Tm2MgSe4 (Fd-3m), V on Tm's site; ML-r2SCAN+rVV10 with HSE06 band edges (remark: further charges may be stable; 4f levels left out); (0/−) defect level above the top of the valence band 1.57 eV
trigonal Ti₆O(0001) deposited on rhombohedral Ge₄As₂Te₇(0001); ML-r2SCAN+rVV10 with HSE06 band edges (remark: this method failed a lab check); electron Schottky barrier -0.04 eV
SiO₄Se (P2₁), selenium on the oxygen site; ML-r2SCAN+rVV10 with HSE06 band edges (remark: further charges may be stable); (+/0) defect level above the top of the valence band 1.38 eV
Co₆LiGe₆(10-10) surface (P6/mmm); ML-r²SCAN; ΔE_O* (r2SCAN) -0.42 eV